triclinic Hg24H24B2O6 in P-1
functional: ML-r²SCAN+rVV10 shifted to the HSE06 gap
direct optical absorption onset E_onset at 1 μm⁻¹: 1.65 eV

Si5As4Sr in P4/mmm
functional: ML-r²SCAN
N(EF) with SOC: 0.199 per eV per atom